Output of a DFT surrogate for materials that may not exist (not simulated directly)

- NpSr2Li2S5 [C2/m, No. 12]: ML-DFT (r2SCAN) hole DOS mass mdh 4.4 m0
- NiSnF6 [P-31c]: ML-r2SCAN+U+rVV10 conduction-band effective mass parallel to the ab plane 0.61 m0
- KGa3Se2O6F6 [P63mc, No. 186]: ML-r2SCAN + SOC electronic band gap at the r2SCAN+SOC level 5.66 eV
- LuScO3 [R-3c, No. 167], interstitial Lu (Lu_i), Δμ at the growth limit of lowest defect ΔHf: ML-r2SCAN with HSE06 band edges (remark: further charges may be stable) E_form at the VBM (q = 0) 6.21 eV
- Mg3Cu2Ag3 [Immm, No. 71]: ML-DFT (r2SCAN) (remark: probably metallic, and in good metals electrons carry most of the heat) minimum lattice contribution to the thermal conductivity 0.740 W/m-K
- AlZn2AgS4 [I-42m, No. 121]: ML-DFT (r2SCAN) square of the maximum thickness-mode electromechanical coupling factor 0.55 %
- CoZnMgAcO5 [P-1, No. 2], at T = 300 K: ML-r2SCAN+U 100 × τ_4ph⁻¹/τ_total⁻¹ for heat-carrying modes 11.0
- Cr4Nb2Si5 [Ibam, No. 72]: ML-DFT (r2SCAN) unscreened Drude plasma energy 1.79 eV
- Re(0001) bonded to Nb-terminated NbB2(0001) (aluminium diboride structure): ML-r2SCAN+rVV10 interfacial separation 2.31 Å
- In2Y4Ce3Na9Se18 [P2/m, No. 10], at T = 300 K: ML-r2SCAN+rVV10 lattice thermal conductivity along the c axis 1.06 W/m-K
- In3Si2Se2 [R-3m, No. 166]: ML-DFT (r2SCAN) atomic volume 26.1 A^3/atom
- RuAgY3 [Cmcm, No. 63]: ML-DFT (r2SCAN) second-order elastic constant C66 29.6 GPa
- Hf3Al3C5(0001) grown on PbTe(100): ML-r2SCAN+rVV10 minimum atom–atom distance between film and substrate 2.71 Å
- Y8Po3PdS4 [R-3m, No. 166]: ML-DFT (r2SCAN) second-order elastic constant C33 110 GPa
- Ca4Pd2MnO10 [P21/c]: ML-DFT (r2SCAN) atomic volume 11.5 A^3/atom
- SrHf2Ge5O15 [R3m]: ML-DFT (r2SCAN) highest phonon frequency ω_max 964 cm-1
- Co0.64Y0.19H0.17 glass (2.542 g/cm3): ML-r2SCAN+rVV10 (remark: a learned potential made the glass) average bond length 2.392 Å
- InAu4MgSc2 [R-3m, No. 166]: ML-DFT (r2SCAN) reflectance (λ = 550 nm) 49.8 %
- Zn6ScGe4 [P3m1, No. 156]: ML-DFT (r2SCAN) Poisson coefficient 0.333
- ScLuGe [P63mc, No. 186]: ML-DFT (r2SCAN) Poisson coefficient 0.223
- orthorhombic BaTiO3(010)/SnSe3(001) [P21/m] interface: ML-r2SCAN+rVV10 with HSE06 band edges ΔEc (BaTiO3 relative to SnSe3) 0.71 eV
- Ag2AlBa2F11 [I41md, No. 109]: ML-r2SCAN+U ρ_calc 4.76 g/cc
- Cs5NpS6 [C2/m], at 300 K: ML-r2SCAN+rVV10 lattice thermal conductivity κL for 100 nm grains 0.54 W/m-K
- Ga2IrFeMn2 [Pmc21, No. 26]: ML-DFT (r2SCAN) D(EF) 0.416 per eV per atom